Estimates, from a fitted model

Columns: ML-estimated lattice constant a [angstroms]; ML-estimated enthalpy of formation ΔH_f [eV/atom]; ML-estimated volume per atom [Å³]
YMn₂.₀₆Zn₁₁.₄₈Mg₀.₇₅Al₇.₇₁ (No. 227) is 11.81 -0.24 15.79
BaLi$_{2}$GeO$_{4}$ (I$\bar{4}$2m, #121) is 5.600 -2.5 12.90
LaFe$_{0.62}$Si$_{3}$Ru$_{0.38}$ (P6$_{3}$/mmc, #194) is 4.744 -0.62 17.51
cadmium zinc telluride Cd$_{0.78}$Zn$_{0.22}$Te (F$\bar{4}$3m, #216) is 6.50 -0.51 32.1
NaScSe4O10 (P42/nbc) is 9.60 -1.6 15.31
intermetallic CrAlNiFe (Fm$\bar{3}$m, #225) is 5.756 -0.20 12.05
manganese nickel hafnium fluoride Mn$_{0.6}$Ni$_{0.4}$HfF$_{6}$ (Fm$\bar{3}$m, #225) is 8.43 -3.5 15.62
SrAgP0.6As0.4 (P63/mmc) is 4.505 -0.8 23.6
K$_{0.7}$Ba$_{0.3}$SbO$_{3}$ (Pm$\bar{3}$m, #221) is 5.331 -2.1 13.91
AsIr$_{7}$ (Fm$\bar{3}$m, #225) is 7.11 -0.04 14.35
Rb$_{20}$SiH$_{20}$S$_{4}$ (I$\bar{4}$, #82) is 10.16 -0.52 25.1
barium thulium chromium oxide Ba$_{3}$TmCr$_{2}$O$_{9}$ (P6$_{3}$/mmc, #194) is 5.633 -3.0 15.02
aluminum iron nickel oxide Al$_{2}$Fe$_{0.25}$Ni$_{0.75}$O$_{4}$ (Fd$\bar{3}$m, #227) is 8.48 -2.9 9.43
intermetallic ZrPt$_{0.8}$Ga$_{1.2}$ (P6$_{3}$/mmc, #194) is 6.40 -0.9 17.43
Cd(AlGe)$_{2}$ (P$\bar{3}$m1, #164) is 4.342 -0.08 20.5
Nb$_{2}$GeC$_{0.18}$N$_{0.82}$ (P6$_{3}$/mmc, #194) is 3.239 -0.79 13.73